Estimates, from a fitted model

For each compound: ML-estimated Debye temperature [K]; ML-estimated thermal conductivity [W/(m K)]
Co0.83Ni0.17Sb3 295 4.9
Si₁.₃₅P₁.₆₅Mo₅ 408 14
Li₂PdSn 277 57
Sr(OH)₂ 337 8
Mn₃SiRh (P2₁3) 477 9
FePb 206 7.8
YH 385 26
Eu5In4P5 235 2.1
Li₃Mg₂SbO₆ 637 3.8
SbBr₅ (P6₃/mmc) 106 0.8
CaCu₂P₂ 357 19
Na2GdCl5 230 1.2
Ba₂Y(CaO₂)₄ 441 2.1
SrBeBi 219 3.1
LuZnMn 259 9
Ta₀.₈₅Re₀.₁₅ 279 33
Gd₃NiAl₃Si₂ 350 9
Ba₅In₄ 140 0.54
ErMnSi 344 3.7
GdOS 334 3.0
Fe0.19Rh0.81 432 48
CaNiC₂ 483 9
Mn₀.₉₂V₀.₀₈ 432 7.0
LaCo₄Sb₁₂ 305 3.7